a CsK2PaF8(100) slab [I-4m2, No. 119] was studied in ML-r2SCAN+rVV10, where its ionization energy equals 7.9 eV.
a TlGaC4P4(101) slab [I41/a, No. 88] was studied in ML-r2SCAN+rVV10, where its ionization energy equals 5.6 eV.
a ScSn2TaO8(010) slab [Immm, No. 71] was studied in ML-r²SCAN, where its ionization energy equals 7.7 eV.
Within ML-r²SCAN, a KLaAlNbO6(100) slab [F-43m, No. 216] is found to have an ionization energy of 4.7 eV.
The (10-10) surface of Mg2PtO4 [P-62m] was studied in ML-r²SCAN, where its ionization energy equals 5.4 eV.
The (11-20) surface of CaPr2Al2O7 [R-3m] was studied in ML-r²SCAN (remark: 4f levels left out), where its ionization energy equals 6.1 eV.
The (110) surface of CaWSbO6 [C2/c] was studied in ML-r2SCAN+U, where its ionization energy equals 5.5 eV.
Within ML-r²SCAN, a BeCl2(110) slab [P213, No. 198] is found to have an ionization energy of 8.1 eV.
Within ML-r2SCAN+rVV10, the (10-1) surface of C14H11N3O4 [P21] is found to have an ionization energy of 5.6 eV.
Within ML-r2SCAN+rVV10, a GaTe(11-22) slab [P-3m1, No. 164] is found to have an ionization energy of 5.1 eV.
a Ge4Te3S(001) slab [P-1, No. 2] was studied in ML-r2SCAN+rVV10, where its ionization energy equals 4.7 eV.
a LiCaP(11-24) slab [P63/mmc, No. 194] was studied in ML-r²SCAN, where its ionization energy equals 3.6 eV.
Within ML-r²SCAN, a KYHfS4(001) slab [Pmma, No. 51] is found to have an ionization energy of 3.8 eV.
Within ML-r²SCAN, an As2TeSe2(100) slab [Pmn21, No. 31] is found to have an ionization energy of 5.2 eV.
a BaSbTe3(101) slab [P212121, No. 19] was studied in ML-r²SCAN, where its ionization energy equals 4.8 eV.
a Pb6SiO8(10-10) slab [P31c, No. 159] was studied in ML-r²SCAN, where its ionization energy equals 5.3 eV.